Calculated results with some random noise added

zinc-blende InP (F-43m), nearest-neighbor pair of a phosphorus vacancy and carbon substituting for phosphorus / approximate HSE06 / pair binding energy (C_P(-1) + v_P(+1) → C_P–v_P(0)) 0.04 eV
bulk 2H-MoS2, nearest-neighbor pair of a H_i interstitial and a Mo vacancy / approximate HSE06 / binding energy for all-neutral constituents 2.33 eV